Surrogate-model predictions

silicon, Se_Si substitution next to a Fe atom at an interstitial site
functional: ML-estimated HSE06
remark: shallow levels aren't counted
transition level above valence band (+1/0): 0.76 eV

monoclinic HfO2 (P21/c), extra Fe atom between lattice sites and a vacancy left by a missing O atom on neighbouring sites
functional: ML-estimated HSE06
Fermi-level-dependent binding energy at the conduction band's bottom: 1.24 eV

crystalline InGaZnO4, with Ga and Zn ordered in rows, first-neighbour pair formed by the Ca-on-Zn substitution and Ba substituting for Zn
functional: ML-HSE06
binding energy (Fermi level at the valence band's top): 0.11 eV

BAs (F-43m), Au in interstitial configuration, q = +1, zinc-blende
functional: estimated r2SCAN
migration energy: 1.15 eV

3C-SiC, interstitial Nb, q = +3
functional: surrogate HSE06
migration barrier: 2.46 eV

HfSiO4 (I41/amd), N_O substitution paired with a Nb_Si substitution
functional: ML-estimated HSE06
remark: shallow levels aren't counted
transition level above valence band (+5/+2): 0.71 eV

β-Si3N4, Li at an interstitial site with the La_Si substitutional defect as its nearest neighbour
functional: ML-predicted HSE06
binding energy (positive if they attract) (Fermi level at mid-gap): 1.07 eV

Ti (P63/mmc), C on the Ti site paired with a Ti vacancy, hcp
functional: surrogate r2SCAN
migration barrier: 1.42 eV

SiGe, ordered as zinc blende (the real alloy is random), Al_Ge-B_Si complex
functional: surrogate HSE06
binding energy (positive if they attract) (between neutral defects): -0.1 eV

diamond-cubic Ge (Fd-3m), Cr replacing a Ge atom next to a H atom at an interstitial site
functional: estimated HSE06
charge-neutral pair binding energy: 0.4 eV

wurtzite AlN, Cd_Al-Sn_Al complex
functional: surrogate HSE06
pair binding energy at total charge +1: 0.09 eV

rutile SnO2 (P42/mnm), Li occupying one Sn site paired with an empty Sn lattice site at nearest-neighbour distance
functional: ML-estimated HSE06
remark: shallow levels aren't counted
thermodynamic charge transition level (-1/-2) from the valence band: 1.83 eV

monoclinic ZrO2, one Na atom in an interstitial position in the first coordination shell of interstitial O
functional: ML-HSE06
energy released by the reaction Na_i(+1) + O_i(0) → Na_i–O_i(+1): 0.22 eV

C (Fd-3m), Au_C-H_i pair
functional: estimated HSE06
binding energy (positive if they attract) (Au_C(0) + H_i(0) → Au_C–H_i(0)): 3.17 eV

WSe2 (P63/mmc), Mo interstitial carrying total charge +3, bulk 2H
functional: ML-estimated r2SCAN
migration barrier: 1.6 eV

α-Al2O3, Nb_Al-O_i pair
functional: ML-HSE06
remark: shallow levels aren't counted
+3/+2 ionization level above the VBM: 0.2 eV

Y3Al5O12 (Ia-3d), vacancy-mediated Te diffusion, garnet, on O's site, paired with a vacancy of O, charge 0
functional: estimated r2SCAN
migration enthalpy: 3.62 eV

C-type yttrium sesquioxide, pair made of interstitial beryllium and interstitial vanadium
functional: surrogate DFT-HSE06
binding energy (positive if they attract) (Fermi level at mid-gap): -0.87 eV

cubic AlAs, first-neighbour pair formed by one Cl atom in place of a host As atom and the H interstitial
functional: ML-HSE06
remark: shallow levels aren't counted
thermodynamic charge transition level (+1/0) from the valence band: 1.86 eV

LiTaO3, I interstitial in the +1 charge state, rhombohedral
functional: surrogate r2SCAN
migration barrier: 1.16 eV

GaAs, pair made of Mg incorporated on the Ga sublattice and vanadium at an interstitial site
functional: ML-predicted HSE06
remark: shallow levels aren't counted
transition level above valence band (+1/0): 0.74 eV

InGaAs2 (P-4m2), interstitial Cr diffusion, ordered zinc-blende, charge +3
functional: ML-r2SCAN
migration barrier: 1.01 eV

HfZrO4 (Pc), Hf vacancy directly beside an empty Zr lattice site, an ordered alloy
functional: ML-predicted HSE06
binding energy of the complex formed via v_Hf(-1) + v_Zr(-2) → v_Hf–v_Zr(-3): 1.23 eV

zircon, ZrSiO4, nearest-neighbour configuration of Nb occupying one Zr site and one In atom in place of a host Zr atom
functional: ML-HSE06
binding energy (attraction positive) for In_Zr(-1) + Nb_Zr(0) → In_Zr–Nb_Zr(-1): 0.02 eV

tetragonal SrTiO3, substitutional Na on the Sr site paired with Zn occupying one Ti site at nearest-neighbour distance
functional: estimated HSE06
remark: shallow levels aren't counted
0/-1 ionization level above the VBM: 0.48 eV

bixbyite In2O3, nearest-neighbor pair of an extra, interstitial Li atom and Ge on the In site
functional: surrogate HSE06
energy released by the reaction Ge_In(+1) + Li_i(+1) → Ge_In–Li_i(+2): -0.17 eV

SnO (P4/nmm), migration of interstitial chromium, tetragonal, charge +2
functional: ML-estimated HSE06
kinetic barrier to long-range diffusion: 0.76 eV

cubic GaP, phosphorus atom occupying a gallium site next to a carbon interstitial
functional: ML-HSE06
binding energy (positive if they attract) (Fermi level at mid-gap): 2.57 eV

ZB InP, P vacancy paired with a N_i interstitial
functional: ML-predicted HSE06
stabilization energy of the pair in v_P(+1) + N_i(-1) → v_P–N_i(0): 2.15 eV

zinc-blende ZnS, nearest-neighbour pair of interstitial H and Cu occupying one Zn site
functional: ML-predicted HSE06
energy released by the reaction Cu_Zn(-1) + H_i(-1) → Cu_Zn–H_i(-2): -0.3 eV

zincite (ZnO), extra, interstitial Zn atom beside an extra, interstitial F atom
functional: ML-predicted HSE06
reaction energy gain for F_i(-1) + Zn_i(+2) → F_i–Zn_i(+1): 1.45 eV

zinc-blende ZnTe, Br substituting Te and migrating via a Te vacancy, q = -1
functional: ML-predicted r2SCAN
migration barrier: 2.07 eV